Surrogate-model predictions

{"compound": "cubic BN", "system": "Al in place of one B atom next to Fe on the B site", "method": "estimated HSE06", "neutral binding energy [eV]": -0.04}
{"compound": "CuAu-I ordered InGaAs2", "space_group": "P-4m2", "system": "Ta-on-In substitution with Mn on the In sublattice as its nearest neighbour, an ordered alloy", "method": "ML-estimated HSE06", "binding energy of the neutral pair [eV]": 0.87}
{"compound": "wurtzite AlN", "system": "one Si atom in place of a host N atom and one Cl atom in place of a host N atom on neighbouring sites", "method": "ML-HSE06", "remark": "shallow levels aren't counted", "transition level above valence band (+2/+1) [eV]": 1.59}
{"compound": "rutile GeO2", "space_group": "P42/mnm", "system": "nearest-neighbor pair of Hf at a Ge site and a C_O substitution", "method": "estimated HSE06", "charge-neutral pair binding energy [eV]": -0.32}
{"compound": "MgO", "space_group": "Fm-3m", "system": "Zr on the Mg sublattice as a nearest neighbour of the Sc-on-Mg substitution", "method": "ML-estimated HSE06", "binding energy when E_F lies at the valence band's top [eV]": -0.85}
{"compound": "wurtzite ZnO", "system": "Y_Zn substitutional defect and one Zn atom in an interstitial position on neighbouring sites", "method": "estimated HSE06", "binding energy (positive if they attract) (Y_Zn(+1) + Zn_i(+2) + e⁻ → Y_Zn–Zn_i(+2)) [eV]": -0.57}
{"compound": "4H-SiC", "system": "Si monovacancy next to one Sb atom in place of a host Si atom", "method": "estimated HSE06", "binding energy of the neutral pair [eV]": 2.6}
{"compound": "bulk 2H-MoS2", "system": "substitutional La on the Mo site next to an extra C atom between lattice sites", "method": "estimated HSE06", "binding energy evaluated at the conduction band's bottom [eV]": 0.49}
{"compound": "Hf0.5Zr0.5O2 in hafnia's polar orthorhombic form, with Hf and Zr in alternate (001) planes", "system": "single La atom replacing Hf directly beside the O interstitial", "method": "surrogate HSE06", "remark": "shallow levels aren't counted", "charge transition level (-1/-3) below the conduction band minimum [eV]": 3.21}
{"compound": "polar orthorhombic HfO2", "system": "nearest-neighbour configuration of the Fe_i defect and an extra Na atom between lattice sites", "method": "estimated HSE06", "binding energy of the complex formed via Fe_i(+1) + Na_i(+1) → Fe_i–Na_i(+2) [eV]": -0.1}
{"compound": "monoclinic ZrO2", "system": "C at an O site paired with Li replacing a Zr atom", "method": "estimated HSE06", "remark": "shallow levels aren't counted", "ε(0/-1) − E_V [eV]": 3.85}
{"compound": "zircon, ZrSiO4", "system": "K_Si-Sc_Si complex", "method": "ML-predicted HSE06", "complex binding energy, K_Si(+1) + Sc_Si(-1) → K_Si–Sc_Si(0) [eV]": 0.74}